Estimates, from a fitted model

For each compound: ML-estimated electrical resistivity [μΩ cm]; ML-estimated melting point T_m [kelvin]; ML-estimated volume per atom [Å³ per atom]; ML-estimated formation enthalpy [eV per atom]
AlSc2B2 (Cmmm) is 36 1867 13.45 -0.77
Ti2In3H2 is 63 1056 15.47 -0.28
PrGe2Pt2C (I4/mmm) is 120 1567 16.86 -0.63
NdAl1.5Ge0.5 is 63 1705 22.4 -0.71
Ca0.5Eu0.5Co0.624Pd1.266Bi2 is 100 1117 23.1 -0.53
Ti2AgPd2 is 32 1459 15.82 -0.43
B6La0.76Nd0.24 is 11 2947 10.28 -0.52
Mn7O3 (P6_322) is 180 1648 11.79 -1.1
Zr7P4 is 160 2388 18.50 -1.3
NiMnN is 90 1377 10.50 -0.28
Mn0.05V0.95 is 35 1985 13.64 -0.05
LuFe0.03Os2.97Mo2 is 80 2450 16.35 -0.13
In(NiSe)2 is 60 1095 18.25 -0.40
ZrPSe is 150 1729 18.89 -1.3
Rh11H8S5 (C2/m) is 80 1044 10.97 -0.25
Re6Bi4O19 is 490 1515 12.71 -1.6
AgNi3TbSrGe3 is 42 1419 17.86 -0.55
CoY6O2 is 130 1640 21.3 -1.4
Ba3O is 90 1004 52.6 -1.4
RhNb4N3 (P6_3/mmc) is 66 2161 12.09 -1.0
WBa2B4 is 200 1854 18.28 -0.27
AgYGe is 100 1752 20.4 -0.70
BiAs is 110 716 28.1 -0.04
Ni2CeB2Si is 49 1807 12.63 -0.64